Surrogate-model predictions

## NiSb(10-10)/VIr3(100)
surrogate r2SCAN+rVV10 results
interfacial work of separation: 3.2 J/m2

## PrMg(110)/CaGeN2(110)
surrogate r2SCAN+rVV10 results
remark: this method failed a lab check: work of separation
interfacial work of separation: 2.1 J/m2

## I-42d AgGaTe2(110) on P63/mmc BN(0001)
surrogate r2SCAN+rVV10 results
interfacial work of separation: 0.2 J/m2

## TiRe(110)/SiC(110) (F-43m)
surrogate r2SCAN+rVV10 results
remark: this method failed a lab check: work of separation
interfacial work of separation: 5.7 J/m2

## I41/amd Sn(100) on I-42d CdGeAs2(110)
surrogate r2SCAN+rVV10 results
remark: this method failed a lab check: work of separation
interfacial work of separation: 0.8 J/m2

## Mo(110)/NaH(100)
surrogate r2SCAN+rVV10 results
remark: this method failed a lab check: work of separation
interfacial work of separation: 1.1 J/m2

## TiSi(001)/Ir4Si5(100)
surrogate r2SCAN+rVV10 results
interfacial work of separation: 2.9 J/m2

## P-1 HfZrO4(001) [baddeleyite (001)] on Fm-3m NaH(100)
surrogate r2SCAN+rVV10 results
interfacial work of separation: 0.9 J/m2

## Mo(110) bonded to LiTaO3(10−10)
surrogate r2SCAN+rVV10 results
remark: this method failed a lab check: a work of adhesion's change between two substrates
interfacial work of separation: 1.7 J/m2

## Mo2C(101)/TiH2(101)
surrogate r2SCAN+rVV10 results
interfacial work of separation: 3.1 J/m2

## Sb(01-15)/TiGe2(010)
surrogate r2SCAN+rVV10 results
interfacial work of separation: 1.1 J/m2

## PtSn(10-10)/MoN(10-10)
surrogate r2SCAN+rVV10 results
interfacial work of separation: 1.7 J/m2

## RbSmSe2(10-11)/RbLuSe2(10-11)
surrogate r2SCAN+rVV10 results
interfacial work of separation: 0.6 J/m2

## WB(001)/Sr3Ti2O7(001)
surrogate r2SCAN+rVV10 results
remark: this method failed a lab check: work of separation
interfacial work of separation: 1.1 J/m2

## Nb3Sn(100)/Cu3NbS4(110)
surrogate r2SCAN+rVV10 results
remark: this method failed a lab check: work of separation
interfacial work of separation: 2.2 J/m2

## P63/mmc Pt2Si3(0001) on P63/mmc V2GaC(0001)
surrogate r2SCAN+rVV10 results
interfacial work of separation: 4.2 J/m2

## Nd(0001)/ScPt3(111)
surrogate r2SCAN+rVV10 results
interfacial work of separation: 3.5 J/m2

## Ir(111) on Si-ended Mo5Si3(110) (W5Si3 structure)
surrogate r2SCAN+rVV10 results
remark: this method has passed no lab check, and failed one on pairs that react
interfacial work of separation: 4.3 J/m2

## Ti5Si3(10-10)/Sr3SiO(010)
surrogate r2SCAN+rVV10 results
remark: this method failed a lab check: work of separation
interfacial work of separation: 1.6 J/m2

## NdCd(110)/Li2Te(111)
surrogate r2SCAN+rVV10 results
remark: this method failed a lab check: work of separation
interfacial work of separation: 0.8 J/m2

## WN(10-10)/KDyS2(10-14)
surrogate r2SCAN+rVV10 results
remark: this method failed a lab check: work of separation
interfacial work of separation: 0.6 J/m2

## YCu5(0001)/Ti2GaN(0001)
surrogate r2SCAN+rVV10 results
interfacial work of separation: 4.4 J/m2

## MgAu(110)/TaP(101)
surrogate r2SCAN+rVV10 results
interfacial work of separation: 2.1 J/m2

## Al(111) bonded to SrVO3(110)
surrogate r2SCAN+rVV10 results
remark: this method has passed no lab check, and failed one on pairs that react
interfacial work of separation: 1.3 J/m2

## P63/mmc MnBi(10-10) on P-3m1 Ba3MgNb2O9(11-20)
surrogate r2SCAN+rVV10 results
remark: this method failed a lab check: work of separation
interfacial work of separation: 0.7 J/m2

## Fd-3m TiW(110) [bcc (110)] on Pm-3m TiIr3(110)
surrogate r2SCAN+rVV10 results
interfacial work of separation: 5.8 J/m2

## P63/mmc Co(0001) on Pm-3m CuAu3(111)
surrogate r2SCAN+rVV10 results
interfacial work of separation: 3.1 J/m2

## Zr2InN(0001)/BaSnO3(100)
surrogate r2SCAN+rVV10 results
remark: this method failed a lab check: work of separation
interfacial work of separation: 4.2 J/m2

## HoAuSn(110)/CuInSe2(110)
surrogate r2SCAN+rVV10 results
interfacial work of separation: 1.4 J/m2

## LaMg3(110)/Mo2GaC(10-10)
surrogate r2SCAN+rVV10 results
interfacial work of separation: 2.3 J/m2

## Ir(001) bonded to LaGaO3(100)
surrogate r2SCAN+rVV10 results
remark: this method failed a lab check: a work of adhesion's change between two substrates
interfacial work of separation: 2 J/m2

## Al(100)/Si2N2O(110)
surrogate r2SCAN+rVV10 results
remark: this method failed a lab check: work of separation
interfacial work of separation: 1.6 J/m2